Estimates for ideal, clean interfaces

surrogate r2SCAN+rVV10 run on P4/mmm NbIr (101) deposited on Pnna BiNbO4 (100) (remark: this method failed a lab check: work of separation) finished: interface separation energy = 2.5 J/m²
surrogate r2SCAN+rVV10 run on Fm-3m KH(100) on P-4m2 AlGaAs2(100) [zincblende (110)] finished: interface separation energy = 0.4 J/m²